formula & symmetry & case & theory & energy of formation [eV] \\
\hline
Ba5Ti3 & I4/mcm & neutral Ti vacancy, Ti-rich & ML-r²SCAN & 0.60 \\
C1 Ga16 N14 O1 & No. 115 & V_O[0], O-rich regime & ML-r²SCAN & 4.32 \\
Cs2 H6 K1 Y1 & No. 225 & V_Cs[0], Cs-rich regime & ML-r²SCAN & 3.00 \\
Al1 Ge3 N5 & No. 9 & V_N[0], N-rich regime & ML-r²SCAN & 2.50 \\
Sr5Ru8O21 & C2/c & neutral Ru vacancy, Ru-rich & ML-r²SCAN & 2.13 \\
CdSiSe2S & C2221 & neutral Cd vacancy, Cd-rich & ML-r2SCAN+rVV10 & 3.30 \\
Fe3Ga2 & P4/mmm & neutral Ga vacancy, Ga-rich & ML-r²SCAN & 1.33 \\
Cu1 Ga4 Pt1 & No. 123 & V_Pt[0], Pt-rich regime & ML-r²SCAN & 2.35 \\